{"compound": "Co2SiSb3", "space_group": "R-3, No. 148", "method": "ML-LDA", "Young's modulus [GPa]": 177}
{"compound": "Er2Ga10BiPd5", "space_group": "R3m, No. 160", "method": "ML-r2SCAN", "states at the Fermi level [per eV per atom]": 0.309}
{"compound": "Hf3TaFe4", "space_group": "P4/mmm", "method": "ML-r2SCAN", "elastic constant (C66) [GPa]": 68.5}
{"compound": "LaRh2", "space_group": "Fd-3m, No. 227", "method": "ML-r2SCAN", "vibrational free energy (50 K) [meV/atom]": 21.2}